Values estimated by a neural network for possibly hypothetical materials (not simulated directly):

ML-r2SCAN+rVV10 run on amorphous C43Si28H16N13 (2.777 g/cm3) (remark: a learned potential made the glass) finished: E-modulus = 258 GPa
ML-r2SCAN+rVV10 run on amorphous Ge21Ag11Si68 (remark: a learned potential made the glass) finished: E-modulus = 94 GPa
ML-DFT (r2SCAN) run on amorphous Ga85B12P3 (remark: a learned potential made the glass; the modulus is about 15% above a fully relaxed glass's) finished: E-modulus = 75 GPa
ML-r2SCAN+rVV10 run on amorphous Si76H24 at 2.139 g/cm³ (remark: a learned potential made the glass) finished: E-modulus = 87 GPa
ML-r2SCAN+rVV10 run on amorphous B71Hf17Si12 oxide (remark: a learned potential made the glass) finished: E-modulus = 47.2 GPa
ML-r2SCAN+rVV10 run on amorphous 61.5SiO2–35.9GeO2–2.6Al2O3 (mol%) (remark: a learned potential made the glass) finished: E-modulus = 59 GPa
ML-DFT (r2SCAN) run on amorphous Fe36Co27P37 (remark: a learned potential made the glass; the modulus is about 15% above a fully relaxed glass's) finished: E-modulus = 167 GPa
ML-r2SCAN+rVV10 run on amorphous 60TiO2–18HfO2–16SiO2–6SnO2 (mol%) (remark: a learned potential made the glass) finished: E-modulus = 115 GPa
ML-r2SCAN+rVV10 run on amorphous Sb37Ge29Ga6Se28 (remark: a learned potential made the glass) finished: E-modulus = 36.7 GPa
ML-r2SCAN+rVV10 run on amorphous In79N21 at 2.250 g/cm³ (remark: a learned potential made the glass) finished: E-modulus = 62 GPa
ML-r2SCAN+rVV10 run on amorphous Si58Bi42 oxide (remark: a learned potential made the glass) finished: E-modulus = 56 GPa
ML-r2SCAN+rVV10 run on amorphous 66GeO2–34ZnO (mol%) (remark: a learned potential made the glass) finished: E-modulus = 67 GPa
ML-r2SCAN+rVV10 run on amorphous Ge46Sb9Se32Te13 (remark: a learned potential made the glass) finished: E-modulus = 31.6 GPa
ML-r2SCAN+rVV10 run on amorphous Sn53Zn26In11Si10 oxide (remark: a learned potential made the glass) finished: E-modulus = 113 GPa
ML-r2SCAN+rVV10 run on amorphous 59ZrO2–16SiO2–15HfO2–10TiO2 (mol%) (remark: a learned potential made the glass) finished: E-modulus = 125 GPa
ML-r2SCAN+rVV10 run on amorphous 44.4Al2O3–16.9B2O3–29MgO–9.7TiO2 (mol%) (remark: a learned potential made the glass) finished: E-modulus = 118 GPa